Surrogate-model predictions

With ML-estimated r2SCAN+rVV10, we obtain for LaRhO3(110) covered by MgI2(0001) a separation work of 0.27 J/m2.